Estimates, from a fitted model

# ML-estimated bulk modulus K [GPa]; ML-estimated rigidity modulus [GPa]; ML-estimated volume per atom V₀ [Å³]; ML-estimated Debye temperature [K]; ML-estimated heat of formation [eV per atom]
Ca5As3O12.025F0.975H0.025 is 90, 38.8, 13.4, 455, -2.75
ytterbium nickel oxide YbNi2O4 is 180, 59, 10.7, 407, -2.09
Li3BH6 is 20, 15.9, 8.7, 571, -0.36
aluminum arsenide Al6As is 75, 36.2, 18.4, 412, -0.10
AgLi5Si2S7 is 42, 20.3, 18.7, 350, -1.16
Sr0.42Ni4Sb9.6Sn2.4 is 79, 41.2, 23, 254, -0.25
SnAsS is 35, 23.2, 24, 231, -0.34
lanthanum aluminum zinc oxide LaAlZn2O5 is 140, 61, 12.0, 452, -2.81